ML estimates (not calculations).

Within ML-r2SCAN+rVV10 with HSE06 band edges, monolayer BiOBr on Bi(01-12) (remark: this method failed a lab check) is found to have a Schottky barrier to the conduction band of -0.34 eV. Within ML-r2SCAN, CaMgSi (space group Pnma, orthorhombic) is found to have a ħω_p of 0.49 eV. TaC(100)/ML Bi2Se3 was studied in ML-r2SCAN+rVV10, where its unrelaxed work of adhesion equals 0.73 J/m^2. Cs2IrBr2F4 (space group I4/mmm, tetragonal) was studied in ML-HSE06, where its estimated Eg equals 1.78 eV. BaHfF6 (space group Fm-3m, cubic) was studied in ML-r2SCAN, where its average electron effective mass equals 0.61 m₀. LaTa3O9 (space group Amm2, orthorhombic) was studied in ML-HSE06, where its electronic contribution to the dielectric constant equals 4.69. Within ML-r2SCAN, amorphous Sn95Ni5 (2.433 g/cm3) (remark: a learned potential made the glass) is found to have an ε(0) of 23.5. Within ML-r2SCAN+rVV10, a (010) slab of Pb2AcCl2F5 (space group C2/m, monoclinic) is found to have an IP of 7.49 eV. Within ML-r2SCAN, a film of Pt3Pb on Ge(111) is found to have a specific interfacial energy of -1.08 J/m^2. P21/c Ba2Bi2O5(10-1) on I4/mmm OsAl2(001), fit 2 was studied in ML-r2SCAN+rVV10 with HSE06 band edges, where its valence band offset Ev(Ba2Bi2O5) − Ev(OsAl2) equals -2.00 eV. Mg16ThSi7O32 (space group P-43m, cubic) was studied in ML-PBE0, where its ε(0) equals 9.4. Within ML-HSE06, CaMg2Mn3O6 (space group Pa-3, cubic) is found to have an electronic contribution to the dielectric constant of 3.79.